Estimated by a model fitted to DFT

crystal	functional	remark	result
PdCu3(111) on KCl(100)	ML-estimated r2SCAN+rVV10	this method failed a lab check: work of separation	work per unit area to separate the interface into two free surfaces 0.45 J m⁻²
C2/m NbTe2(10-1) on Fm-3m ThN(100)	ML-estimated r2SCAN+rVV10	-	work per unit area to separate the interface into two free surfaces 1.21 J m⁻²
IrF3(01-12) on K3AuO(110)	ML-estimated r2SCAN+rVV10	-	work per unit area to separate the interface into two free surfaces 1.19 J m⁻²
ScNi2(100) on Au(100)	ML-estimated r2SCAN+rVV10	-	work per unit area to separate the interface into two free surfaces 3.36 J m⁻²
Fm-3m ScSb(100) on P63/mmc V2AlC(0001)	ML-estimated r2SCAN+rVV10	-	work per unit area to separate the interface into two free surfaces 2.97 J m⁻²
PrOCl(001) on KSnAs(10-10)	ML-estimated r2SCAN+rVV10	-	work per unit area to separate the interface into two free surfaces 0.35 J m⁻²
TiSi2(010) [Fddd] on HfC(100)	ML-estimated r2SCAN+rVV10	-	work per unit area to separate the interface into two free surfaces 2.21 J m⁻²
Pm-3m YZn(100) on Pm-3m PdCu3(110)	ML-estimated r2SCAN+rVV10	-	work per unit area to separate the interface into two free surfaces 4.05 J m⁻²
I41/amd In2S3(001) on Cmcm Gd3NbO7(010)	ML-estimated r2SCAN+rVV10	-	work per unit area to separate the interface into two free surfaces 0.85 J m⁻²
BaTiF6(11-20) on Rb2PbCl6(111)	ML-estimated r2SCAN+rVV10	-	work per unit area to separate the interface into two free surfaces 0.27 J m⁻²
film of La(001) on MgO(110) (rock salt type)	ML-estimated r2SCAN+rVV10	this method failed a lab check: a work of adhesion's change between two substrates	reversible work per unit area to separate the interface into two free surfaces 1.86 J m⁻²
PaIr3(110) on Rh(111)	ML-estimated r2SCAN+rVV10	-	work per unit area to separate the interface into two free surfaces 4.6 J m⁻²
P63/mmc Pm(0001) on P6/mmm YCu5(0001)	ML-estimated r2SCAN+rVV10	-	work per unit area to separate the interface into two free surfaces 2.79 J m⁻²
P63/mmc Zn(0001) on Pm-3m SrTl(111)	ML-estimated r2SCAN+rVV10	-	work per unit area to separate the interface into two free surfaces 1.23 J m⁻²
Fd-3m ZrMo2(110) on P63/mmc Ti3AlC2(0001)	ML-estimated r2SCAN+rVV10	-	work per unit area to separate the interface into two free surfaces 4.02 J m⁻²
Pt2Ge3(001) on La2O2S(0001)	ML-estimated r2SCAN+rVV10	this method failed a lab check: work of separation	work per unit area to separate the interface into two free surfaces 1.05 J m⁻²
GeSb2Te4(0001) on Li3P(10-10)	ML-estimated r2SCAN+rVV10	-	work per unit area to separate the interface into two free surfaces 0.4 J m⁻²
Fd-3m HfMo2(110) on P6/mmm LaCu2(0001)	ML-estimated r2SCAN+rVV10	-	work per unit area to separate the interface into two free surfaces 3.88 J m⁻²
P63/mmc Os(10-10) on Cmcm Pd3S(111)	ML-estimated r2SCAN+rVV10	-	work per unit area to separate the interface into two free surfaces 4.06 J m⁻²
MgTiO3(10-14) on Sr3SiO(100)	ML-estimated r2SCAN+rVV10	-	work per unit area to separate the interface into two free surfaces 0.98 J m⁻²
Hf(0001) on VRh3(100)	ML-estimated r2SCAN+rVV10	-	work per unit area to separate the interface into two free surfaces 5.71 J m⁻²
LaCuOS(001) on KHgF3(100)	ML-estimated r2SCAN+rVV10	-	work per unit area to separate the interface into two free surfaces 1.42 J m⁻²
BiOBr(001) on Li2S(110)	ML-estimated r2SCAN+rVV10	-	work per unit area to separate the interface into two free surfaces 0.31 J m⁻²
TiTe2(0001) on SrIn2P2(0001)	ML-estimated r2SCAN+rVV10	this method failed a lab check: work of separation	work per unit area to separate the interface into two free surfaces 0.83 J m⁻²